Estimates, from a fitted model

# ML-estimated fusion temperature [K]; ML-estimated atomic volume [Å³]; ML-estimated formation enthalpy [eV/atom]
Ti-Pt compound Ti2Pt | 1929 15.94 -0.71
W-Ag compound W0.92Ag0.08 | 2874 15.96 0.13
Nd0.95Sr0.05 [P63/mmc] | 1188 34.6 -0.03
P2Pd7 | 1319 14.31 -0.45
HoMg3 | 1094 24.2 -0.11
EuCd2 | 1002 27.7 -0.37
Ge3.92Si0.08P2.65 | 875 20.6 -0.09
Ca0.97B0.03O | 2840 13.75 -3.29